ML estimates.

We ran ML-r²SCAN on double perovskite Y₂NiMnO₆ and found that its formation energy is -2.87 eV/atom.

We ran ML-r²SCAN on double perovskite Sr₂ErTaO₆ and found that its shear modulus is 84 GPa.

When TbNiAs in Pnma is calculated with ML-r²SCAN, the bulk modulus is 119 GPa.

We ran ML-r²SCAN on a-LaBiOx (La:Bi = 68:32) (remark: a learned potential made the glass) and found that its static dielectric constant is 23.7.

We ran ML-r2SCAN+rVV10 with HSE06 band edges on the interface between Ca(111) and SnO2-ended BaSnO₃(001) and found that its electron barrier is -0.74 eV.

We ran ML-r2SCAN with HSE06 band edges on the GaN(0001̄)–LuSi interface (remark: this method failed a lab check) and found that its electron barrier is 0.65 eV.

We ran ML-r²SCAN on Ni–La metallic glass (72 at.% Ni and 28 at.% La) (remark: a learned potential made the glass) and found that its formation energy is -0.19 eV/atom.

When the (001) Y₃Zn₈ surface in Immm is calculated with ML-RPBE, the adsorption energy of H by RPBE is -0.42 eV.

We ran ML-r2SCAN+rVV10 on amorphous Te68Nb21La11 oxide (remark: a learned potential made the glass) and found that its formation energy is -1.80 eV/atom.

When the β-In₀.₂₅Ga₁.₇₅O₃/β-Al₀.₂₅In₀.₅Ga₁.₂₅O₃ interface, coherently strained to (2̄01)-oriented β-Ga₂O₃ is calculated with an ML model of a dielectric-dependent hybrid + spin-orbit coupling (remark: this method failed a lab check), the electron barrier from the first layer into the second is 0.00 eV.

When Pm-3m ZrIr3(110) on C2/m In2Ge2O7(010), fit 2 is calculated with ML-r2SCAN+rVV10 with HSE06 band edges (remark: this method failed a lab check), the electron barrier is 0.23 eV.

We ran an ML model of a dielectric-dependent hybrid + spin-orbit coupling on the Ba₀.₅Sr₀.₅Hf₀.₂₅Ge₀.₇₅O₃/Ba₀.₅Ca₀.₅ZrO₃ interface, coherently strained to (001)-oriented PbSnO₃ (remark: this method failed a lab check) and found that its hole barrier from the first layer into the second is 0.53 eV.